Properties predicted by machine learning for real and hypothetical materials (not first-principles results):

Fe18H28Cl4N4O10S2Cd (P-1) / ML-r2SCAN+rVV10 / 11 component of the elastic stiffness tensor in Voigt notation: 75 GPa
TmP (Fm-3m), (111) surface plane / ML-DFT (r2SCAN) / average surface stress (fxx + fyy)/2 (positive in tension): -1.09 N/m